Machine-learning estimates, not calculations

crystal  functional  interface separation energy [J/m²]
Fe(100) (Im-3m)/V3B2(110) (P4/mbm)  ML-estimated r2SCAN+rVV10  5.4